Surrogate-model predictions

Q: What does ML-predicted HSE06 hybrid DFT give for a pair made of interstitial vanadium and sulfur on the oxygen site in romarchite (tin(II) oxide)?
A: The complex binding energy for S_O[0] + vanadiumᵢ[3+] -> (S_O–vanadiumᵢ)[3+] (> 0 is attractive) is 0.13 eV.

Task: estimate the ML-estimated HSE06 result for Sb on the La sublattice as a nearest neighbour of interstitial La in A-type La2O3 (remark: shallow levels aren't counted).
Answer: position of the -1/-2 level above the VBM 4.99 eV

Q: What does surrogate HSE06 give for a nearest-neighbor pair of interstitial Co and a Cu atom occupying a Hf site in baddeleyite-type HfO2 (remark: shallow levels aren't counted)?
A: The ε(-3/-4) referenced to the valence band edge is 5.67 eV.

Task: estimate the ML-predicted HSE06 result for Ga on In's site next to interstitial H in zinc-blende InP (remark: shallow levels aren't counted).
Answer: transition level for +1/-1 relative to the VBM 1.33 eV

Q: What does surrogate r2SCAN give for the interstitial Br atom in charge state +1 in CaF2 [Fm-3m] (fluorite-type)?
A: The migration barrier is 1.09 eV.

Q: What does ML-predicted HSE06 give for bromine on the oxygen site paired with iron on the gallium site in β-Ga2O3?
A: The binding energy, neutral complex from neutral partners is 1.15 eV.

Task: estimate the ML-estimated HSE06 result for interstitial Cu next to interstitial O in monoclinic ZrO2 (remark: shallow levels aren't counted).
Answer: ε(+3/+2) − E_V 0.68 eV

Q: What does surrogate HSE06 give for the Be_Si-Nb_Hf complex in hafnon, HfSiO4?
A: The binding energy associated with Be_Si(+1) + Nb_Hf(+1) → Be_Si–Nb_Hf(+2) is 0.05 eV.

Task: estimate the ML-predicted HSE06 result for a sodium interstitial beside a vacant silicon site in sinoite (Si2N2O).
Answer: binding energy (positive if they attract) (between neutral defects) 5.57 eV

Q: What does ML-predicted HSE06 give for a nearest-neighbor pair of a Ge vacancy and Ba at a Ge site in rutile GeO2?
A: The association energy for Ba_Ge(0) + v_Ge(0) → Ba_Ge–v_Ge(0) is 3.56 eV.

Q: What does ML-estimated r2SCAN give for vacancy-assisted Cl on N sites (with V_N) carrying total charge -1 in BN (hexagonal)?
A: The activation energy for migration is 5.78 eV.

Task: estimate the ML-predicted HSE06 result for Bi occupying one Si site in the first coordination shell of Fe at an interstitial site in silicon.
Answer: energy released by the reaction Bi_Si(+1) + Fe_i(+1) → Bi_Si–Fe_i(+2) -0.37 eV

Task: estimate the ML-estimated HSE06 result for the nearest-neighbour configuration of O on the S sublattice and Ni at an interstitial site in 2H-MoS2 [P63/mmc].
Answer: binding energy when E_F lies at the valence band's top 0.14 eV

Q: What does estimated HSE06 give for Li on Al's site next to a vacancy of Al in wurtzite AlN (remark: shallow levels aren't counted)?
A: The transition level above valence band (-3/-4) is 3.18 eV.

Task: estimate the surrogate r2SCAN result for Ta_Ti bound to a nearest-neighbour Ti vacancy in the -3 charge state in TiO2 [P42/mnm] (rutile).
Answer: migration energy 2.4 eV

Task: estimate the ML-estimated DFT-HSE06 result for migration of the vanadium interstitial in rhombohedral LiO3Ta (q = +1).
Answer: migration barrier 1.71 eV

Q: What does estimated HSE06 give for a complex of N replacing an As atom and substitutional Re on the Ga sublattice in zinc-blende GaAs (remark: shallow levels aren't counted)?
A: The thermodynamic +2/+1 level above the valence band is 0.07 eV.

Q: What does surrogate HSE06 give for the Ti_Hf-N_i complex in HfZrO4 [Pc] (an ordered alloy) (remark: shallow levels aren't counted)?
A: The ε(+4/+3) − E_V is 0.58 eV.

Task: estimate the ML-estimated HSE06 result for a nearest-neighbor pair of a potassium atom at an interstitial site and a vacancy on the silicon site in low quartz (SiO2) (remark: shallow levels aren't counted).
Answer: -2/-3 level, VBM-referenced 5.34 eV

Task: estimate the estimated HSE06 result for a Li atom at an interstitial site beside substitutional Sr on the Zn sublattice in zinc-blende ZnTe.
Answer: charge-neutral pair binding energy 0.15 eV

Task: estimate the ML-HSE06 result for the Be_i-K_i complex in wurtzite GaN [P63mc] (remark: shallow levels aren't counted).
Answer: transition level above valence band (+3/+1) 2.89 eV

Task: estimate the ML-estimated HSE06 result for substitutional P on the Si site paired with a single H atom replacing C at nearest-neighbour distance in 4H-SiC.
Answer: neutral-state association energy 3.26 eV

Task: estimate the ML-HSE06 result for a P atom occupying an O site beside Ca on the Sn site in rutile SnO2 [P42/mnm] (remark: shallow levels aren't counted).
Answer: +4/+3 ionization level above the VBM 1.2 eV

Task: estimate the ML-estimated HSE06 result for a complex of Mo replacing an In atom and Ti in place of one In atom in bixbyite In2O3 (remark: shallow levels aren't counted).
Answer: (+3/+2) level measured from the valence band maximum 2.07 eV